Surrogate-model predictions for real and hypothetical materials (not simulated directly).

We ran ML-HSE06 on KAg2VSe3Te (Cm) and found that its estimated band gap is 1.1 eV. When Mg2BeZnSe4 (Pna2_1) is calculated with ML-evGW0, the estimated band gap is 4.5 eV. We ran ML-HSE06 on CsNiNp2Se4 (Cmcm) and found that its estimated band gap is 0.0 eV. When Ca5Ga10Ni2Ru (Immm) is calculated with ML-HSE06, the estimated band gap is 0.0 eV. When europium oxide chloride (P4/nmm) is calculated with ML-HSE06, the estimated band gap is 2.7 eV. When LaBTeO5 (Pbca) is calculated with ML-HSE06, the estimated band gap is 5.2 eV. When KCsLu2Te4 (P4/nbm) is calculated with ML-HSE06, the estimated band gap is 1.8 eV. We ran ML-HSE06 on Mn2CrSe6 (P-31m) and found that its estimated band gap is 0.0 eV. When CrGeO3 (C2/c) is calculated with ML-HSE06, the estimated band gap is 2.7 eV. When BeB12H12 (C2/c) is calculated with ML-HSE06, the estimated band gap is 6.5 eV. When Ag2GaBO4 (Ibam) is calculated with ML-HSE06, the estimated band gap is 2.1 eV. When C20H24N4O6 (P-1) is calculated with ML-HSE06, the estimated band gap is 3.6 eV. We ran ML-HSE06 on FeZnTaO5 (P4/nmm) and found that its estimated band gap is 3.6 eV. We ran ML-HSE06 on (N2H6)2(N2H5)2(Fe6O18) (P-1) and found that its estimated band gap is 3.6 eV. When HgSiS3 (Pnma) is calculated with ML-HSE06, the estimated band gap is 2.7 eV. When CH3KN2O (Pbca) is calculated with ML-HSE06, the estimated band gap is 6.0 eV. We ran ML-HSE06 on CaB2O3F2 (P31m) and found that its estimated band gap is 9.0 eV. When AgGa3O5 (P2_12_12_1) is calculated with ML-DD-r2SCANH with spin-orbit coupling, the estimated band gap is 3.4 eV. When InMoO4(ONa) (P-1) is calculated with ML-HSE06+D3, the estimated band gap is 4.7 eV. When Hf3Zr2TaN6 (Pc) is calculated with ML-HSE06, the estimated band gap is 0.0 eV. When Au7InSe5 (Cmcm) is calculated with ML-HSE06, the estimated band gap is 0.8 eV. We ran ML-HSE06 on RaSr(CN2)Br2 (Cm) and found that its estimated band gap is 5.1 eV. We ran ML-HSE06 on Sr2H2Te (I4/mmm) and found that its estimated band gap is 2.5 eV. When CsErAs2O7 (P2_1/c) is calculated with ML-HSE06 (remark: 4f levels left out), the estimated band gap is 5.8 eV. We ran ML-DD-RSH-CAM with spin-orbit coupling on TlNaF2 (R-3m) and found that its estimated band gap is 5.1 eV. We ran ML-DD-r2SCANH with spin-orbit coupling on trizinc diantimonide (P4_2/mnm) and found that its estimated band gap is 0.3 eV. We ran ML-HSE06 on FeNb5O14 (P-1) and found that its estimated band gap is 3.4 eV. We ran ML-HSE06 on Y2NBr3 (C2/m) and found that its estimated band gap is 3.1 eV. We ran ML-HSE06 on AgBaBr4 (P2_1/c) and found that its estimated band gap is 1.0 eV. When SrNiTi(CO4)3 (R3) is calculated with ML-HSE06, the estimated band gap is 1.8 eV. We ran ML-HSE06 on BaPd2Se3 (P2_12_12_1) and found that its estimated band gap is 1.3 eV. We ran ML-HSE06 on Rb4V2CoO9 (P-1) and found that its estimated band gap is 3.1 eV.